Surrogate-model predictions

1. diamond cubic Si in Fd-3m, interstitial Cl next to interstitial Cu: ML-HSE06 (remark: shallow levels aren't counted) ε(+2/+1) referenced to the valence band edge 0.47 eV
2. 4H-SiC in P63mc, interstitial O atom adjacent to the K interstitial: surrogate HSE06 (remark: shallow levels aren't counted) ε(+1/-1) − E_V 2.11 eV
3. monoclinic HfO2, nearest-neighbour pair of substitutional Mo on the Hf site and one Mg atom in place of a host Hf atom: estimated HSE06 (remark: shallow levels aren't counted) ε(+2/0) − E_V 0.87 eV
4. wurtzite GaN in P63mc, Mo on Ga's site next to interstitial Li: surrogate HSE06 (remark: shallow levels aren't counted) +4/+3 ionization level above the VBM 0.36 eV
5. wurtzite AlN, Cl_i interstitial next to an extra, interstitial Li atom: ML-predicted HSE06 (remark: shallow levels aren't counted) transition level for +1/0 relative to the VBM 2.68 eV
6. α-Al2O3, complex of Li in place of one Al atom and Sn substituting for Al: ML-HSE06 complex binding energy for total charge +2 0.02 eV
7. α-quartz SiO2, Al on Si's site next to Na on Si's site: surrogate HSE06 reaction energy gain for Al_Si(-1) + Na_Si(-3) → Al_Si–Na_Si(-4) -2.26 eV
8. zinc-blende GaAs in F-43m, F on the As sublattice as a nearest neighbour of an extra Ga atom between lattice sites: ML-estimated HSE06 Fermi-level-dependent binding energy at the conduction band's bottom 2.48 eV
9. zincite (ZnO), complex of one Mo atom in place of a host Zn atom and one Li atom in place of a host Zn atom at nearest-neighbour separation: ML-estimated HSE06 binding energy for E_F pinned at mid-gap 1.05 eV